Properties predicted by machine learning for real and hypothetical materials (not simulated directly):

Task: estimate the ML-r2SCAN result for IrTiO$_4$ (space group #109).
Answer: ħω_p 1.17 eV

Q: What does ML-HSE06 + spin-orbit coupling give for Ga$_{0.1875}$In$_{0.8125}$As/Ga$_{0.5}$In$_{0.5}$As (substrate: AlAs$_{0.75}$Sb$_{0.25}$(001)) (remark: this method failed a lab check)?
A: The band offset VBM(In$_{0.8125}$Ga$_{0.1875}$As) − VBM(In$_{0.5}$Ga$_{0.5}$As) is 0.11 eV.

Task: estimate the ML-r2SCAN+rVV10 result for a-(Ga$_2$O$_3$)$_{0.802}$(SiO$_2$)$_{0.198}$ (remark: a learned potential made the glass).
Answer: material density 4.84 g/cm^3

Q: What does ML-r2SCAN give for Ti$_8$SrBa$_3$O$_{20}$ (space group #15)?
A: The estimated bandgap is 3.12 eV.

Q: What does ML-r2SCAN+rVV10 give for 1L PtS$_2$ contacted by MoSi$_2$(110)?
A: The W$_{ad}$ (unrelaxed) is 1.28 J/m2.

Q: What does ML-r2SCAN give for Cu$_2$BaO$_3$ (space group #65) (at 300 kelvin)?
A: The κ$_L$ (isotopically pure) is 6.6 W/m-K.

Task: estimate the ML-r2SCAN result for TaNiIr (space group Imma).
Answer: estimated bandgap 0.00 eV

Task: estimate the ML-r2SCAN result for IrNiSr$_2$Si$_2$ (space group #187).
Answer: bulk modulus B 74 GPa